{"formula": "Co₃Sc/a-ZrO₂, interfacial oxygen 4.5 nm⁻²", "xc": "ML-r²SCAN", "remark": "a learned potential made the glass", "work per unit area to separate the interface without relaxation [J/m²]": 3.88}
{"formula": "Lu2Sc4GeS5", "sg": "Cmcm", "case": "(100) surface", "xc": "ML-r²SCAN", "surface energy γ [J/m²]": 0.88}
{"formula": "Au(111)/TiN(001) (rock salt structure) interface", "xc": "ML-r²SCAN+rVV10", "remark": "this method failed a lab check", "reversible work per unit area to separate the interface into two free surfaces [J/m²]": 1.74}
{"formula": "AlGaAs (Al content 6.25%)/AlAs (substrate: GaAs₀.₁₈₇₅P₀.₈₁₂₅(001))", "xc": "ML-HSE06 + spin-orbit coupling", "remark": "this method failed a lab check", "valence band lineup (Al₀.₀₆₂₅Ga₀.₉₃₇₅As measured from AlAs) [eV]": 0.58}
{"formula": "In₀.₉₃₇₅Ga₀.₀₆₂₅As₀.₃₁₂₅P₀.₆₈₇₅/Al₀.₃₁₂₅In₀.₆₈₇₅As₀.₈₇₅Sb₀.₁₂₅ (substrate: GaAs₀.₀₆₂₅P₀.₉₃₇₅(001))", "xc": "ML-HSE06 + spin-orbit coupling", "remark": "this method failed a lab check", "conduction band lineup (Al₀.₃₁₂₅In₀.₆₈₇₅As₀.₈₇₅Sb₀.₁₂₅ measured from In₀.₉₃₇₅Ga₀.₀₆₂₅As₀.₃₁₂₅P₀.₆₈₇₅) [eV]": -0.01}
{"formula": "trigonal ScHfIrPtSb₂", "sg": "#156", "xc": "ML-r²SCAN+rVV10", "ε(0)": 20.5}
{"formula": "a-P₀.₇B₀.₃O₂.₂ deposited on GaSb", "xc": "ML-r²SCAN with hybrid band edges", "remark": "a learned potential made the glass; this method failed a lab check", "conduction band lineup (P₀.₇B₀.₃O₂.₂ measured from GaSb) [eV]": 4.10}
{"formula": "melt-quenched amorphous ZnO–GeO₂–Al₂O₃–Nb₂O₅ (59 mol% ZnO, 25.4 mol% GeO₂, 10.4 mol% Al₂O₃, 5.2 mol% Nb₂O₅)", "xc": "ML-r²SCAN", "remark": "a learned potential made the glass", "εs": 11.8}
{"formula": "trigonal Ti₂Zn (0001) surface", "sg": "#164", "xc": "ML-BEEF-vdW, on RPBE's structures", "O adsorption energy (BEEF-vdW) [eV]": -3.09}
{"formula": "orthorhombic Ba₂GaSbS₅", "sg": "#36", "xc": "ML-r²SCAN+rVV10", "incompressibility [GPa]": 44.5}
{"formula": "monoclinic MnAu₄Zn", "sg": "#12", "xc": "ML-r²SCAN", "rigidity modulus [GPa]": 27.0}
{"formula": "C13H14Co", "sg": "Pc", "xc": "ML-r²SCAN+rVV10", "estimated electronic band gap [eV]": 1.23}